Values estimated by a neural network for materials that may not exist (not first-principles results)

compound, symmetry, system, functional, remark, electron affinity χ [eV]
C28H26Cl6N4Pt, "P-1, no. 2", "(1-10) face, from the bulk band edges", ML-r2SCAN+rVV10, -, 4.14
BaCa2O3, "Immm, no. 71", "(103) face, from the bulk band edges", ML-DFT-r2SCAN, -, 0.52
Ba6PtOs2O12Cl2, "P-3m1, no. 164", "(10-10) face, from the bulk band edges", ML-DFT-HSE06, -, 1.47
CuCa9O10, "C2/m, no. 12", "(30-1) face, from the bulk band edges", ML-DFT-r2SCAN, -, 2.38
Ba2Hf3O8, "C2/m, no. 12", "(100) face, from the bulk band edges", ML-DFT-HSE06, -, -1.63
perovskite MnSnO3, "Pnma, no. 62", "(101) face, from the bulk band edges", ML-r2SCAN+U, -, 4.06
KCuF6, R-3, "(11-20) surface, from the bulk band edges", ML-DFT-HSE06, -, 7.32
MgPtO3, "Cmcm, no. 63", "(100) face, from the bulk band edges", ML-DFT-HSE06, -, 3.23
Rb2GdScO4, "P2/m, no. 10", "(111) face, from the bulk band edges", ML-DFT-r2SCAN, -, 0.01
Tl3AlCl6, "Cmc21, no. 36", "(100) face, from the bulk band edges", ML-DFT-HSE06, -, 2.49
Mg2GeO4, "C2/m, no. 12", "(100) face, from the bulk band edges", ML-DFT-HSE06, -, 2.65
LaTa3O9, "Pnma, no. 62", "(100) face, from the bulk band edges", ML-DFT-r2SCAN, -, 3.14
BiMg2VO6, "Cmcm, no. 63", "(001) face, from the bulk band edges", ML-DFT-HSE06, -, 2.66
ZnBiO3, "P21/c, no. 14", "(10-1) face, from the bulk band edges", ML-DFT-HSE06, -, 4.29
Ca2MgO3, "Pnma, no. 62", "(121) face, from the bulk band edges", ML-DFT-r2SCAN, -, -0.01
Na2Sn9Mo4I5O19, "P-1, no. 2", "(10-2) face, from the bulk band edges", ML-DFT-HSE06, -, 3.55
Hf3GeO8, "I-42m, no. 121", "(112) face, from the bulk band edges", ML-DFT-r2SCAN, -, 2.59
In2TeS5, "I-4, no. 82", "(110) face, from the bulk band edges", ML-DFT-HSE06, -, 4.02
As2Se2S, "C2/m, no. 12", "(131) face, from the bulk band edges", ML-DFT-r2SCAN, -, 4.49
Hf2MgSiSe2S2, "C2, no. 5", "(001) face, from the bulk band edges", ML-DFT-r2SCAN, -, 4.49
BaLi2SnTeS3, P1, "(01-1) surface, from the bulk band edges", ML-DFT-HSE06, -, 3.10
Zr2VO6, "R3, no. 146", "(11-20) face, from the bulk band edges", ML-r2SCAN+U, -, 4.66
BaCaSi, "Pnma, no. 62", "(101) face, from the bulk band edges", ML-DFT-r2SCAN, -, 2.06
MgSi2O5, "Cmcm, no. 63", "(100) face, from the bulk band edges", ML-DFT-r2SCAN, -, 1.28
BiVSiO6, "Pc, no. 7", "(001) face, from the bulk band edges", ML-DFT-HSE06, -, 4.05
Rb6MnS4, "P63mc, no. 186", "(10-10) face, from the bulk band edges", ML-r2SCAN+rVV10, -, 0.52
Cs2LiGaF6, R-3m, "(0001) surface, from the bulk band edges", ML-DFT-r2SCAN, -, -0.49
Mn2Al7Si2P3, "I4122, no. 98", "(101) face, from the bulk band edges", ML-DFT-r2SCAN, -, 4.10
ZnHo2PdO5, "P4/mbm, no. 127", "(101) face, from the bulk band edges", ML-DFT-r2SCAN, 4f levels left out, 3.25
Sc3YO6, "R-3, no. 148", "(10-11) face, from the bulk band edges", ML-DFT-HSE06, -, 0.52
Ba2ZnSi2O7, "C2/c, no. 15", "(11-1) face, from the bulk band edges", ML-DFT-r2SCAN, -, 1.60
La3YO6, "R-3, no. 148", "(21-30) face, from the bulk band edges", ML-DFT-HSE06, -, -0.20